Q: What does ML-r²SCAN+rVV10 give for amorphous Si65Mg35 oxynitride with 25% N (remark: a learned potential made the glass)?
A: The formation energy per atom is -2.5 eV per atom.

Q: What does ML-r²SCAN give for Y3PtTl [Fmmm]?
A: The estimated electronic band gap is 0.0 eV.